Calculated results with some random noise added

Al2O3, Zn substituting Al and migrating via a Al vacancy in charge state -4, corundum; approximate HSE06 (remark: The guest and the vacancy have formal charges of one sign, so they may repel, and be kept together only by the definition); migration barrier (along [1 2 -1]) 2.87 eV
Ge-I, C on Ge's site next to a vacancy of Ge; approximate HSE06; energy released by the reaction C_Ge(0) + v_Ge(-1) → C_Ge–v_Ge(-1) -0.03 eV
zinc-blende InP, Ga on the P site; approximate HSE06; -1/-2 level relative to the VBM 0.36 eV
C-type Y2O3, vacant oxygen site next to a V_O vacancy; approximate HSE06; transition level below conduction band (+4/+3) 3.26 eV
HfSiO4 in I41/amd, N_O substitutional defect and the P_Si substitutional defect on neighbouring sites; approximate HSE06; +2/+1 thermodynamic level below the CBM 6.17 eV
wurtzite GaN, vacant Ga site beside a Be atom occupying a Ga site; approximate HSE06 (remark: Be_Ga–v_Ga can rearrange into a lower defect); CBM-referenced depth of ε(-2/-3) 1.19 eV
rock-salt MgO, nearest-neighbor pair of a vacancy on the oxygen site and substitutional scandium on the magnesium sublattice; approximate HSE06; association energy for Sc_Mg(+1) + v_O(+2) → Sc_Mg–v_O(+3) -1.18 eV
zincite (ZnO), empty Zn lattice site paired with Al at a site normally held by Zn at nearest-neighbour distance; approximate HSE06; complex binding energy with E_F at mid-gap 1.38 eV
monoclinic HfO2 in P21/c, Si on the Hf sublattice and a vacant Hf site on neighbouring sites; approximate HSE06 (remark: Si_Hf–v_Hf(-4) may not be converged; Si_Hf–v_Hf can rearrange into a lower defect); -3/-4 level below the conduction band minimum 3.85 eV
3C-SiC in F-43m, complex of B on the C site and B in place of one C atom; approximate HSE06; fixed-charge binding energy for B_C(0) + B_C(+1) → B_C–B_C(+1) 1.1 eV
bixbyite In2O3, first-neighbour pair formed by Ga on the In sublattice and Sn substituting for In; approximate HSE06; neutral-state association energy -0.08 eV
wurtzite AlN, nearest-neighbour configuration of Zn at a site normally held by Al and Li substituting for Al; approximate HSE06; (-2/-3) level measured from the valence band maximum 2.72 eV